- Li2Ti3O6 (space group Fdd2): ML-r²SCAN+U (remark: without LO-TO splitting) highest zone-center phonon 699 cm-1
- a-Si₀.₉₄Ca₀.₀₆OxNy (N/(N+O) = 0.29): ML-r²SCAN+rVV10 (remark: a learned potential made the glass) density 2.54 g/cm³
- N₁₅H₁₆O₅ (space group #2): ML-r²SCAN+rVV10 hole mass 14.7 m_e
- Si₀.₆₂₅Ge₀.₃₁₂₅Sn₀.₀₆₂₅/AlAs heterojunction grown on InP(001): ML-HSE06+SOC (remark: this method failed a lab check) electron barrier from the first layer into the second 0.43 eV
- PrHg(111) (Pm-3m) on Sb₂Te₃(0001) (R-3m): ML-r²SCAN+rVV10 (remark: this method failed a lab check) work of separation 1.83 J/m²
- PtTiO₄ (space group #62): ML-r2SCAN meta-GGA formation energy -1.90 eV/atom
- NaWO₃ (space group #62): ML-r²SCAN+U (remark: without LO-TO splitting) highest zone-center phonon 826 cm-1
- (101)-oriented LuPdP surface (space group #62): ML-r2SCAN meta-GGA work function 3.11 eV
- BaLa₇O₆SeS (space group #47): ML-r²SCAN+rVV10 bulk modulus 98 GPa
- ZrSi2O6 (space group C2/c), interstitial N: an ML model of the study of a defect (r²SCAN, against HSE06's band edges) (remark: further charges may be stable) defect's formation energy in mid-gap, under the growth that favours it 5.34 eV
- GaSb/Al₀.₆₂₅Ga₀.₃₇₅As₀.₁₈₇₅Sb₀.₈₁₂₅ heterojunction grown on InP(001): ML-HSE06+SOC (remark: this method failed a lab check) electron barrier from the first layer into the second 0.04 eV
- Co₂MnSe₄ (space group #227), at 300 K: ML-r2SCAN meta-GGA isotopically pure lattice thermal conductivity 13.8 W/(m K)